Formula & Symmetry & Case & Functional & Remark & Result \\
\hline
C$_{19}$H$_{15}$O$_2$P & P$\bar{1}$ & neutral H monovacancy, H-rich growth conditions & ML-r²SCAN & - & formation energy E$_f$ 2.0 eV \\
W in Pd at 500 K & - & - & ML-r²SCAN & - & free energy change per solute atom on segregation from the bulk to grain boundaries -0.2 eV \\
non-crystalline Ti$_{62}$Fe$_{38}$ & - & - & ML-r²SCAN & a learned potential made the glass; the modulus is about 15% above a fully relaxed glass's & Young's modulus 101 GPa \\
MnPd$_{12}$P$_3$ & P4/mmm & (114) face & ML-RPBE & - & energy of adsorption of CO (GGA-RPBE) -1.3 eV \\
Y$_2$O$_3$ (110) with an Ag (001) overlayer & - & - & ML-r2SCAN+rVV10 & this method failed a lab check & work of interfacial separation per unit area 0.9 J/m^2 \\
KLi$_2$BN$_2$ & I4/mmm & - & ML-r²SCAN & - & ε(0) 9 \\
Re$_6$MnGe & Pm$\bar{3}$ & - & ML-r²SCAN & - & ρ(300 K) 59 micro-ohm cm \\
TiO$_2$-HfO$_2$-Bi$_2$O$_3$ glass (molar ratio 80.6:14.7:4.7) & - & - & ML-r²SCAN & a learned potential made the glass & static dielectric constant 30 \\